Neural-network predictions for real and hypothetical materials.

Task: estimate the ML-r2SCAN result for a (001)-oriented surface of tetragonal V₅Zn (P4/mmm, no. 123).
Answer: WF 4.1 eV

Q: What does ML-r2SCAN+U give for trigonal CdUCl₆ (P3̄1c, no. 163)?
A: The electron band mass is 20 m_0.

Task: estimate the ML-HSE06 result for Pb2MoTiO6 (R3m).
Answer: static εr 81

Q: What does ML-r2SCAN+rVV10 give for rhombohedral SrCu (R3̄m, no. 166)?
A: The formation energy per atom is 0.0 eV/atom.

Task: estimate the ML-r2SCAN result for orthorhombic ScCoGa₂ (Cmcm, no. 63).
Answer: predicted Eg 0.0 eV

Task: estimate the ML-r2SCAN on a learned potential's paths result for Ga interstitial migration in tetragonal Y₃ScGa₄ (P4/mmm, no. 123) (path: the easiest).
Answer: migration barrier 0.5 eV

Q: What does ML-HSE06 give for Fr2Ag3GeSeS4 (Fddd)?
A: The electronic dielectric constant is 5.0.

Q: What does ML-r2SCAN+rVV10 give for CuAu(001) [P4/mmm] covered by Si(100) [Fd3̄m] (remark: this method failed a lab check)?
A: The work of separation W_sep is 3.2 J/m^2.